Properties predicted by machine learning for real and hypothetical materials:

With ML-r2SCAN, we obtain for CaI3 in R-3 a bulk modulus of 8.6 GPa.
Calculations on Zr2Ni2InBi intermetallic in I-42d, no. 122 with ML-r2SCAN yield a bulk modulus of 121 GPa.
With ML-r2SCAN, we obtain for the zirconium titanium nitride ZrTi5N3 in Pmn21, no. 31 a bulk modulus of 198 GPa.
Calculations on the barium uranium titanium sulfide Ba2UTiS6 in C2/m, no. 12 with ML-r²SCAN+rVV10 yield a bulk modulus of 66 GPa.